# Estimates from a network trained on simulations for known or invented materials

| Formula | Theory | Remark | Dielectric constant κ (static) |
|---|---|---|---|
| melt-quenched amorphous As15In11Se74 | ML-DFT-r2SCAN | a learned potential made the glass | 13 |
| amorphous Hf81Lu12Ti7 oxide | ML-DFT-r2SCAN | a learned potential made the glass | 19 |